# Values estimated by a neural network for possibly hypothetical materials

Task: estimate the ML-r²SCAN with hybrid band edges result for a-Hf0.9Ti0.1O2/InGaP2 (remark: a learned potential made the glass; this method failed a lab check).
Answer: conduction band discontinuity (Hf0.9Ti0.1O2 minus InGaP2) 1.65 eV

Q: What does ML-r²SCAN with hybrid band edges give for a-Hf0.8Mg0.2O1.8/4H-SiC (remark: a learned potential made the glass; this method failed a lab check)?
A: The conduction band discontinuity (Hf0.8Mg0.2O1.8 minus 4H-SiC) is 0.90 eV.